(100)-oriented orthorhombic ordered AgS₀.₅Te₀.₅Se surface (space group Cmc2₁) by ML-r2SCAN+rVV10 => ionization energy 5.43 eV